Machine-learning estimates, not calculations

| Compound | Symmetry | Case | Functional | Remark | Result |
|---|---|---|---|---|---|
| Ge-I | - | substitutional Cl complexed with substitutional Te | surrogate DFT-HSE06 | - | association energy (positive if bound) for E_F at the CBM 1.97 eV |
| bixbyite In2O3 | #206 | In-site Si complexed with In-site Ti | surrogate DFT-HSE06 | - | association energy (positive if bound) for E_F at the CBM -0.03 eV |
| InGaAs2 | #115 | W hopping between interstitial positions, ordered zinc-blende, q = +2 | estimated DFT-r2SCAN | - | migration barrier 1.01 eV |
| diamond cubic Si | #227 | Ge–vacancy pair | ML-predicted DFT-HSE06 | shallow levels aren't counted | double acceptor level (−1/−2) above E_v 1.04 eV |
| β-Si3N4 | #176 | N monovacancy complexed with O at an interstitial site | ML-estimated DFT-HSE06 | - | association energy (positive if bound) for V_{N}^+1 + O_{i}^0 → (V_{N}–O_{i})^+1 2.93 eV |
| ZnO | P63mc | Ti migration by the interstitial mechanism, wurtzite, charge +3 | surrogate DFT-r2SCAN | - | migration barrier 1.24 eV |
| GeO2 | #152 | Lu hopping between interstitial positions, α-quartz, q = +3 | ML-predicted DFT-r2SCAN | - | migration barrier 0.67 eV |
| zinc blende GaAs | #216 | Ga-site Ge complexed with Ga-site Sn | ML-DFT-HSE06 | - | association energy (positive if bound) for Ge_{Ga}^+1 + Sn_{Ga}^+1 → (Ge_{Ga}–Sn_{Ga})^+2 -0.28 eV |